formula & method & remark & Young's modulus E [GPa] \\
\hline
non-crystalline Nb-Hf-O (cation ratio Nb:Hf = 96:4) & ML-r2SCAN+rVV10 & a learned potential made the glass & 66 \\
amorphous Ge16Te53S31 & ML-r2SCAN+rVV10 & a learned potential made the glass & 18.0 \\
a-Fe-B-P (5 at.% B and 4 at.% P, balance Fe) & ML-r2SCAN & a learned potential made the glass; the modulus is about 15% above a fully relaxed glass's & 148 \\
non-crystalline niobium tungsten silicon oxide (Nb$_{0.49}$W$_{0.4}$Si$_{0.11}$O$_{2.645}$) & ML-r2SCAN+rVV10 & a learned potential made the glass & 43.9 \\
amorphous Al59Co24Ta17 oxide & ML-r2SCAN+rVV10 & a learned potential made the glass & 135 \\
non-crystalline Zn-N (32 at.% N, balance Zn, 2.230 g/cc) & ML-r2SCAN+rVV10 & a learned potential made the glass & 100 \\
amorphous Ir76P16Zr8 oxide & ML-r2SCAN+rVV10 & a learned potential made the glass & 79 \\
non-crystalline aluminum lanthanum hafnium oxide (Al$_{0.5}$La$_{0.26}$Hf$_{0.24}$O$_{1.62}$) & ML-r2SCAN+rVV10 & a learned potential made the glass & 116 \\
amorphous Ba61Te23La13Nb3 oxide & ML-r2SCAN+rVV10 & a learned potential made the glass & 40.0 \\
non-crystalline barium silicon boron lanthanum oxide (Ba$_{0.43}$Si$_{0.28}$B$_{0.17}$La$_{0.12}$O$_{1.425}$) & ML-r2SCAN+rVV10 & a learned potential made the glass & 49.9 \\
amorphous Sb17Al16In6Se61 & ML-r2SCAN+rVV10 & a learned potential made the glass & 25.7 \\
non-crystalline Si-Al-O-N (cation ratio Si:Al = 80:20, N/(N+O) = 0.5) & ML-r2SCAN+rVV10 & a learned potential made the glass & 170 \\
amorphous Si59Mg27B14 oxynitride with 20% N & ML-r2SCAN+rVV10 & a learned potential made the glass & 98 \\
non-crystalline Ta-Ge-Ti-O (cation ratio Ta:Ge:Ti = 80:14:6) & ML-r2SCAN+rVV10 & a learned potential made the glass & 89 \\
non-crystalline Ag-Si-Ge (38 at.% Si and 8 at.% Ge, balance Ag) & ML-r2SCAN+rVV10 & a learned potential made the glass & 65 \\
amorphous Hf56As24Mg10Zr10 oxide & ML-r2SCAN+rVV10 & a learned potential made the glass & 120 \\
amorphous Si42Al35Y23 oxynitride with 18% N & ML-r2SCAN+rVV10 & a learned potential made the glass & 120 \\
amorphous Bi81Si11La8 oxide & ML-r2SCAN+rVV10 & a learned potential made the glass & 45.6 \\
non-crystalline (Al$_{0.61}$Bi$_{0.39}$)$_2$O$_3$ & ML-r2SCAN+rVV10 & a learned potential made the glass & 87 \\
non-crystalline Ga-Ge-O (cation ratio Ga:Ge = 83:17) & ML-r2SCAN+rVV10 & a learned potential made the glass & 108 \\
non-crystalline In-Sn-Si-O (cation ratio In:Sn:Si = 80:10:10) & ML-r2SCAN+rVV10 & a learned potential made the glass & 106 \\
non-crystalline silicon aluminum zinc lanthanum oxide (Si$_{0.72}$Al$_{0.13}$Zn$_{0.11}$La$_{0.04}$O$_{1.805}$) & ML-r2SCAN+rVV10 & a learned potential made the glass & 68 \\
non-crystalline tantalum hafnium yttrium oxide (Ta$_{0.49}$Hf$_{0.26}$Y$_{0.25}$O$_{2.12}$) & ML-r2SCAN+rVV10 & a learned potential made the glass & 112 \\
non-crystalline S-Se-Ge (12 at.% Se and 7 at.% Ge, balance S) & ML-r2SCAN+rVV10 & a learned potential made the glass & 10.6 \\
a-Ni-W-Cu (26 at.% W and 9 at.% Cu, balance Ni) & ML-r2SCAN & a learned potential made the glass; the modulus is about 15% above a fully relaxed glass's & 157 \\
non-crystalline IGZO (In:Ga:Zn = 59:33:8) & ML-r2SCAN+rVV10 & a learned potential made the glass & 109 \\
non-crystalline Te-Se-Zn (24 at.% Se and 18 at.% Zn, balance Te) & ML-r2SCAN+rVV10 & a learned potential made the glass & 22.2 \\
amorphous Mg55Ge28Zn17 oxide & ML-r2SCAN+rVV10 & a learned potential made the glass & 106 \\
non-crystalline yttrium zirconium silicon oxide (Y$_{0.38}$Zr$_{0.32}$Si$_{0.3}$O$_{1.81}$) & ML-r2SCAN+rVV10 & a learned potential made the glass & 108 \\
non-crystalline (Ge$_{0.67}$Zr$_{0.33}$)O$_2$ & ML-r2SCAN+rVV10 & a learned potential made the glass & 74 \\
non-crystalline Ge-S-P-Sb (22 at.% S, 8 at.% P and 2 at.% Sb, balance Ge) & ML-r2SCAN+rVV10 & a learned potential made the glass & 63 \\
non-crystalline Si$_{30.4}$Ca$_9$K$_{3.4}$O$_{28.6}$N$_{28.6}$ & ML-r2SCAN+rVV10 & a learned potential made the glass & 112 \\